{"compound": "Rb2TiGaPdBr4F9", "space_group": "#139", "method": "ML-r2SCAN+U+rVV10", "remark": "without LO-TO splitting", "top optical phonon [cm-1]": 690}
{"compound": "Mg2BeZn7O10", "space_group": "P3m1", "method": "ML-r2SCAN", "remark": "without LO-TO splitting", "top optical phonon [cm-1]": 698}